Estimates for ideal, clean interfaces

CaF$_{2}$(111) (Fm$\bar{3}$m) on a BaPdS$_{2}$(010) (Cmcm) substrate by estimated r2SCAN+rVV10 => work of interfacial separation 0.4 J m-2
Fd-3m LaPt2(111) on P212121 BaGeO3(001) by estimated r2SCAN+rVV10 (remark: this method failed a lab check: work of separation) => work of interfacial separation 1.2 J m-2
K$_{2}$PdCl$_{6}$(111) (Fm$\bar{3}$m) on a TiS$_{2}$(0001) (P$\bar{3}$m1) substrate by estimated r2SCAN+rVV10 => work of interfacial separation 0.2 J m-2
TiAl(101)/KMgF$_{3}$(110) interface by estimated r2SCAN+rVV10 (remark: this method failed a lab check: a work of adhesion's change between two substrates) => work of separation (WoS) 0.7 J m-2
Zr(0001)/Y$_{2}$Si$_{2}$O$_{7}$(111) interface by estimated r2SCAN+rVV10 (remark: this method failed a lab check: a work of adhesion's change between two substrates) => work of separation (WoS) 1.7 J m-2
Pm-3m VTc(100) on Pm-3m Ti3AlN(111) by estimated r2SCAN+rVV10 => work of interfacial separation 5.1 J m-2
AlAs(110) (F$\bar{4}$3m) on a BaZrO$_{3}$(100) (Pm$\bar{3}$m) substrate by estimated r2SCAN+rVV10 => work of interfacial separation 1.1 J m-2
Fm-3m NaCl(110) on P-3m1 Ho2O2Se(0001) by estimated r2SCAN+rVV10 => work of interfacial separation 0.3 J m-2
Nb$_{2}$Se$_{3}$(10$\bar{1}$) (P2$_{1}$/m) on a LaZn$_{5}$(11$\bar{2}$1) (P6/mmm) substrate by estimated r2SCAN+rVV10 => work of interfacial separation 1.1 J m-2
Cu$_{3}$Al(021) (Pmmn) on a ZrTe$_{2}$(0001) (P$\bar{3}$m1) substrate by estimated r2SCAN+rVV10 => work of interfacial separation 0.8 J m-2
Ru(0001) (P6$_{3}$/mmc) on an InGaN$_{2}$(010) (Pmc2$_{1}$) [wurtzite (10-10)] substrate by estimated r2SCAN+rVV10 (remark: this method failed a lab check: work of separation) => work of interfacial separation 2.6 J m-2
VB(111) (Cmcm) on a Ta(100) (Im$\bar{3}$m) substrate by estimated r2SCAN+rVV10 => work of interfacial separation 5 J m-2
Hf$_{2}$Ge(112) (I4/mcm) on a Cu(110) (Fm$\bar{3}$m) substrate by estimated r2SCAN+rVV10 => work of interfacial separation 3.8 J m-2
MgBe$_{2}$N$_{2}$(10$\bar{1}$1) (P$\bar{3}$m1) on a CuBS$_{2}$(110) (I$\bar{4}$2d) substrate by estimated r2SCAN+rVV10 => work of interfacial separation 0.5 J m-2
Ni(111)/PbF$_{2}$(110) interface by estimated r2SCAN+rVV10 (remark: this method failed a lab check: a work of adhesion's change between two substrates) => work of separation (WoS) 0.7 J m-2
Ta$_{5}$Ge$_{3}$(101) (I4/mcm) on a HfO$_{2}$(210) (Pca2$_{1}$) substrate by estimated r2SCAN+rVV10 (remark: this method failed a lab check: work of separation) => work of interfacial separation 2 J m-2
Cu(110) (Fm$\bar{3}$m) on a Sr$_{4}$As$_{2}$O(101) (I4/mmm) substrate by estimated r2SCAN+rVV10 (remark: this method failed a lab check: work of separation) => work of interfacial separation 1.5 J m-2
BN(0001) (P6$_{3}$/mmc) on a RuAl$_{2}$(111) (Fddd) substrate by estimated r2SCAN+rVV10 => work of interfacial separation 0.4 J m-2
film of PtSe2 (0001) (P-3m1) on BaSnF6 (01-12) (R-3) by estimated r2SCAN+rVV10 (remark: this method failed a lab check: work of separation) => work of interfacial separation 0.2 J m-2
GaAs(111)B (F$\bar{4}$3m) on a Cs$_{2}$O(0001) (R$\bar{3}$m) substrate by estimated r2SCAN+rVV10 => work of interfacial separation 0.6 J m-2
K$_{3}$AuO(110) (Pm$\bar{3}$m) on a SiC(110) (F$\bar{4}$3m) substrate by estimated r2SCAN+rVV10 => work of interfacial separation 1.8 J m-2
Y$_{3}$Ge$_{4}$(001) (Cmcm) on a Ti$_{5}$Te$_{4}$(100) (I4/m) substrate by estimated r2SCAN+rVV10 => work of interfacial separation 0.7 J m-2
Fd-3m YNi2(100) on Pbam Ti9Se2(010) by estimated r2SCAN+rVV10 => work of interfacial separation 2.7 J m-2
C2/m Nb2Se(001) on R-3m RbSmO2(10-11) by estimated r2SCAN+rVV10 (remark: this method failed a lab check: work of separation) => work of interfacial separation 0.8 J m-2